# Values estimated by a neural network for known or invented materials (not simulated directly)

Calculations on Ba2AgBi3 [Fddd] with ML-r²SCAN yield a predicted bandgap energy of 0.00 eV.
With ML-r²SCAN+rVV10, we obtain for the Y3S4 bilayer (remark: this method failed a lab check) an ideal work of separation of 0.297 J/m2.
Calculations on TiTa2Nb2W12Os2 (100) [C2/m] with ML-r²SCAN yield a specific surface energy of 3.37 J/m2.
Calculations on the (110) surface of As4Si5O8 [I-4m2] with ML-r²SCAN yield an ionisation energy of 5.55 eV.
With ML-G0W0 with spin-orbit coupling, we obtain for KLaF4 [Pnma] a predicted bandgap energy of 11.26 eV.
Calculations on Cs8Ca2Ti8TeS16 [C2/m] with ML-PBEsol yield a shear modulus of 15.9 GPa.
Calculations on a crystalline Mo3Ru gate on a-ZrO2 with ML-r²SCAN (remark: a learned potential made the glass) yield an ideal work of separation with unrelaxed surfaces of 2.86 J/m2.
Calculations on ErCu3O2(WO3)2Cl [Pmmn] with ML-HSE06 yield an optical dielectric constant of 4.73.
With ML-r²SCAN, we obtain for Ba3AlSb2O8F3 [Pnma] (at 300 K) a lattice thermal conductivity without isotope scattering of 2.16 W m-1 K-1.
Calculations on MnSn2(CO)6Cl6·8H2O [P-1] with ML-r²SCAN+U+rVV10 yield an electron effective mass of 3.7 m0.
With ML-HSE06, we obtain for S on the Ag site (S_Ag) in NaAgAl2S4 [P2_1] (remark: further charges may be stable) an ε(+1/0) − Ev of 0.77 eV.
With ML-SCAN, we obtain for KNa2U2Si2AgO12 [P4_2/m] a predicted bandgap energy of 1.77 eV.
Calculations on single-layer MoTe2 supported on Rh(110) with ML-r²SCAN+rVV10 with HSE06 band edges (remark: this method failed a lab check) yield an n-SBH of 0.76 eV.
With ML-r²SCAN+U+rVV10, we obtain for NaLaCoWO6 [P2_1] an electron effective mass of 8.1 m0.
Calculations on the junction between β-Al1.5In0.25Ga0.25O3 and β-AlIn0.5Ga0.5O3 on a (−201) β-Ga2O3 substrate with an ML model of a dielectric-dependent hybrid + SOC (remark: this method failed a lab check) yield an Ec(β-AlIn0.5Ga0.5O3) - Ec(β-Al1.5In0.25Ga0.25O3) of -0.71 eV.
With ML-r²SCAN, we obtain for Ba2PdSn3 (211) [I4/mmm] a specific surface energy of 0.57 J/m2.